{"compound": "Mg₂CdZnSe₄", "space_group": "I4̄2m, No. 121", "system": "Al_Mg defect", "method": "ML-r2SCAN with HSE06 band edges", "remark": "further charges may be stable", "transition level above valence band (+1/0) [eV]": 2.68}